Rough figures, taken from calculations and perturbed at random.

Next is hydrogen hopping between interstitial positions in elemental tantalum (Ta) (Im-3m, bcc), where approximate r2SCAN meta-GGA puts the migration energy (Em) for three-dimensional transport at 0.1 eV.
As for the arsenic-phosphorus pair (As_Si–P_C) in 4H-carborundum (remark: As_Si–P_C(0) can rearrange into a lower defect), the binding energy of the complex for neutral pair from neutral constituents (energy released on pairing) with approximate HSE06 hybrid DFT comes out at 0.72 eV.
Estimated segregation energy from bulk Al0.25Ga0.75N for P in place of N at the interface of Al0.25Ga0.75N on GaN(0001) (2.85×10¹⁴ per cm²) (approximate r2SCAN meta-GGA): -0.40 eV.
In the approximate r2SCAN meta-GGA description of Mg in Ta at 850 K, the strongest segregation energy is -0.76 eV.
System: the titanium-zinc pair (Ti_Al–Zn_Al) in aluminium nitride (AlN); functional: approximate r2SCAN meta-GGA; minimum energy found with respect to the nearest pair for charge 0 and defect–defect distance 4.37 Å: 0.4 eV.
Checked the approximate r2SCAN meta-GGA segregation energy from bulk In0.5Al0.5As for B in place of Al or In at the interface of In0.5Al0.5As on InP(001) (0.72×10¹⁴ per cm²) and got about -0.41 eV.
The approximate r2SCAN meta-GGA number for the strongest segregation energy of Mn-doped Au at 750 K is 0.2 eV.
We consider Ga migration by the interstitial mechanism in HfSiO4 (I41/amd, zircon-type, charge +3), for which the approximate r2SCAN meta-GGA upper bound on the 3D migration barrier is about 1.93 eV.
